# Approximate values from a learned model for known or invented materials

* Rb2KGaSb2 (Ibam): ML-r2SCAN+rVV10 energy offset between the first and second valence bands 0.024 eV
* Eu3Ta2O8 (C2): ML-r2SCAN shifted to the HSE06 gap n(0) 2.30
* CaYSbO (P4/nmm, No. 129): ML-r2SCAN root-mean-square Fermi velocity 3.85 ×10⁵ m/s
* a-Si₀.₄₃Ca₀.₂₉Mg₀.₁₈B₀.₁O₁.₀₂₂N₀.₃₀₅: ML-r2SCAN with HSE06's shift (remark: a learned potential made the glass; this method failed a lab check) n (λ = 633 nm) 1.717
* Y₄SnRu₂O₉F₆ (Cmcm, No. 63), at 300 K: ML-r2SCAN ω at 90% κ_ph accumulation 196 cm^-1
* Ca2AgAl4Ge3 (P-4m2): ML-r2SCAN R_min at the reflectivity dip 52.1 %
* Al₀.₅₆₂₅Ga₀.₄₃₇₅N/In₀.₁₂₅Al₀.₈₇₅N heterostructure, pseudomorphic on GaN(101̄0): ML-HSE06 with spin–orbit coupling estimated band gap of In₀.₁₂₅Al₀.₈₇₅N 4.16 eV
* VWTe₄ (Cm, No. 8): ML-r2SCAN root-mean-square Fermi velocity 3.13 ×10⁵ m/s